Properties predicted by machine learning for known or invented materials (not first-principles results).

YHf<sub>16</sub>Al<sub>16</sub>Cu<sub>7</sub>SnPd<sub>7</sub> (space group Cm, No. 8), (312) face | ML-r2SCAN | surface energy γ: 1.94 J/m²
C<sub>14</sub>H<sub>15</sub>BrO<sub>3</sub> (space group P2<sub>1</sub>, No. 4), (100) face, from the bulk band edges | ML-r2SCAN | ionization potential (IP): 5.50 eV